Estimates, from a fitted model

# ML-estimated photoelectric threshold [electronvolts]; ML-estimated melting temperature [kelvin]; ML-estimated average atomic volume [Å³/atom]
ZrS1.3Se0.7 (P-3m1) 6.61 1576 23.5
MgP2Ge 5.72 1318 21.9
Li3CdHSe2 5.68 874 18.33
Si$_3$P$_4$ (#227) 5.92 1399 17.63
KCl$_{0.22}$Br$_{0.78}$ 7.49 986 34.9
CaCS$_3$ 6.83 939 20.8
YbCuSeF 4.79 1481 16.66
HgH$_2$F$_4$ 9.06 425 11.63
K$_3$Sb$_2$I$_9$ 5.93 772 43.7
C3In4 4.47 1076 17.01
SnBr0.2Cl1.8 6.77 511 27.3
Ge$_9$B$_2$N$_{14}$ 6.97 1637 11.73
In$_4$O$_3$Te 5.07 1203 19.24
Ag3BiTe3 4.97 807 27.8
CH$_6$NTeBr$_3$ 5.83 423 17.00
Cs$_2$AgBi$_{0.16}$Sb$_{0.84}$Br$_6$ (#225) 6.09 805 35.7